In0.1875Al0.8125Sb/In0.0625Ga0.9375Sb on InP0.125Sb0.875(001)
functional: ML-HSE06 with spin–orbit coupling
remark: this method failed a lab check
electron barrier from the first layer into the second: -0.80 eV

junction between Al0.9375Ga0.0625P and In0.75Ga0.25As0.875P0.125, coherently strained to (001)-oriented GaP
functional: ML-HSE06 with spin–orbit coupling
remark: this method failed a lab check
electron barrier from the first layer into the second: -0.20 eV

junction between Hg0.1875Cd0.8125Se and In0.1875Ga0.8125As0.375Sb0.625, coherently strained to (001)-oriented GaSb
functional: ML-HSE06 with spin–orbit coupling
remark: this method failed a lab check
electron barrier from the first layer into the second: 0.39 eV

junction between In0.3125Ga0.6875As0.75Sb0.25 and AlAs, coherently strained to (110)-oriented InAs
functional: ML-HSE06 with spin–orbit coupling
remark: this method failed a lab check
electron barrier from the first layer into the second: 0.72 eV

junction between In0.3125Ga0.6875Sb and In0.0625Al0.9375As0.75Sb0.25, coherently strained to (001)-oriented In0.375Al0.625As
functional: ML-HSE06 with spin–orbit coupling
remark: this method failed a lab check
electron barrier from the first layer into the second: 0.12 eV

junction between Ge and In0.0625Al0.9375P, coherently strained to (001)-oriented Si0.75Ge0.25
functional: ML-HSE06 with spin–orbit coupling
remark: this method failed a lab check
electron barrier from the first layer into the second: -0.43 eV

junction between Al0.4375Ga0.5625As0.4375P0.5625 and AlAs0.75P0.25, coherently strained to (001)-oriented GaAs
functional: ML-HSE06 with spin–orbit coupling
remark: this method failed a lab check
electron barrier from the first layer into the second: -0.14 eV

Ge/In0.6875Al0.3125P on Si0.59Ge0.41(001)
functional: ML-HSE06 with spin–orbit coupling
remark: this method failed a lab check
electron barrier from the first layer into the second: 0.09 eV

junction between In0.25Ga0.75Sb and In0.1875Al0.8125As0.5625Sb0.4375, coherently strained to (001)-oriented InP
functional: ML-HSE06 with spin–orbit coupling
remark: this method failed a lab check
electron barrier from the first layer into the second: 0.21 eV

junction between ZnS0.625Te0.375 and HgSe, coherently strained to (110)-oriented Si
functional: ML-HSE06 with spin–orbit coupling
remark: this method failed a lab check
electron barrier from the first layer into the second: -1.43 eV

MgS0.9375Se0.0625/HgSe on In0.25Al0.75Sb(001)
functional: ML-HSE06 with spin–orbit coupling
remark: this method failed a lab check
electron barrier from the first layer into the second: -1.58 eV

MgS0.875Te0.125/Hg0.0625Mg0.9375S0.8125Se0.1875 on In0.625Ga0.375As(001)
functional: ML-HSE06 with spin–orbit coupling
remark: this method failed a lab check
electron barrier from the first layer into the second: -0.48 eV